Within ML-r²SCAN+rVV10 with HSE06 band edges, I41md NbP(001) on Pnma Cd2GeAs4(001) (remark: this method failed a lab check) is found to have an electron barrier of 0.66 eV. the tetragonal yttrium disilicide (001)/scandium(III) selenide (001) contact was studied in ML-r²SCAN+rVV10 with HSE06 band edges (remark: this method failed a lab check), where its electron barrier equals 0.34 eV. the gold(111)/CuPN$_2$(101) contact was studied in ML-r²SCAN+rVV10 with HSE06 band edges (remark: this method failed a lab check), where its electron barrier equals 2.17 eV. Pm-3m RuAl(100) on I-42m Zr3GeO8(001) was studied in ML-r²SCAN+rVV10 with HSE06 band edges (remark: this method failed a lab check), where its electron barrier equals 1.80 eV. Within ML-r²SCAN+rVV10 with HSE06 band edges, the Ti$_3$O(10$\bar{1}$0)/dysprosium oxide (110) contact (remark: this method failed a lab check; 4f levels left out) is found to have an electron barrier of 0.96 eV. Within ML-r²SCAN+rVV10 with HSE06 band edges, the TmIn$_3$(100)/hafnium germanate (001) contact (remark: this method failed a lab check; 4f levels left out) is found to have an electron barrier of 1.35 eV. Within ML-r²SCAN+rVV10 with HSE06 band edges, the TiW(110) [bcc (110)]/InGaN$_2$(100) [wurtzite (11-20)] contact (remark: this method failed a lab check) is found to have an electron barrier of -0.31 eV. I4/mmm HfH2(112) on R-3m NaInS2(10-14) was studied in ML-r²SCAN+rVV10 with HSE06 band edges (remark: this method failed a lab check), where its electron barrier equals 0.15 eV. the samarium(0001)/calcium fluoride (111) contact, lattice match 2 was studied in ML-r²SCAN+rVV10 with HSE06 band edges (remark: this method failed a lab check; 4f levels left out), where its electron barrier equals 1.80 eV. the Nb$_5$Ge$_3$(101)/lithium oxide (111) contact was studied in ML-r²SCAN+rVV10 with HSE06 band edges (remark: this method failed a lab check), where its electron barrier equals 2.92 eV. the Mo$_2$GaC(0001)/barium zirconate (100) contact, lattice match 2 was studied in ML-r²SCAN+rVV10 with HSE06 band edges (remark: this method failed a lab check), where its electron barrier equals 1.15 eV. Within ML-r²SCAN+rVV10 with HSE06 band edges, Fm-3m Ag(100) on P21/c Ca3WO6(001) (remark: this method failed a lab check) is found to have an electron barrier of 1.14 eV.